Surrogate-model predictions

Pm-3m MgPd(111) on Fd-3m LuRh2(111) by estimated r2SCAN+rVV10 => work of separation per unit area 3 J/m2
cubic V3Sb (110)/β-PbF2 (110) interface by estimated r2SCAN+rVV10 (remark: this method failed a lab check: work of separation) => work of separation per unit area 2.3 J/m2
marcasite-type NiSb2 (110)/tetragonal AlInP2 (100) [zincblende (110)] interface by estimated r2SCAN+rVV10 (remark: this method failed a lab check: work of separation) => work of separation per unit area 1.2 J/m2
cubic LaPd3 (110)/orthorhombic In4Se3 (010) interface by estimated r2SCAN+rVV10 (remark: this method failed a lab check: work of separation) => work of separation per unit area 1.4 J/m2